Estimates for ideal, clean interfaces

When Fm-3m LiH(100) on P63/mmc MnTe(10-10) is calculated with ML-r2SCAN+rVV10, the W_sep is 0.31 J/m^2.
We ran ML-r2SCAN+rVV10 on MnPt(110) (P4/mmm)/TaB2(10-11) (P6/mmm) and found that its W_sep is 3.34 J/m^2.
When B6As(01-12) (R-3m)/MgI2(0001) (P-3m1) is calculated with ML-r2SCAN+rVV10, the W_sep is 0.14 J/m^2.
When Pd2B(110) (Pnnm)/Mg2Si(110) (Fm-3m) is calculated with ML-r2SCAN+rVV10 (remark: this method failed a lab check: work of separation), the W_sep is 2.23 J/m^2.